Estimated by a model fitted to DFT

- HfZrO4 (Pc), Mn_i defect directly beside a single F atom replacing O, an ordered alloy: ML-HSE06 neutral-state association energy 1.15 eV
- α-Al2O3, C on O's site next to Sb on Al's site: ML-HSE06 binding energy (attraction positive) for C_O(+2) + Sb_Al(+2) → C_O–Sb_Al(+4) -0.22 eV
- zinc-blende SiC, nearest-neighbour pair of one P atom in place of a host C atom and a vacant C site: ML-predicted HSE06 fixed-charge binding energy for P_C(+1) + v_C(0) + e⁻ → P_C–v_C(0) 0.91 eV
- wurtzite AlN, complex of gallium in place of one aluminum atom and interstitial beryllium: estimated HSE06 binding energy (positive if they attract) (Fermi level at the valence band's top) 0.14 eV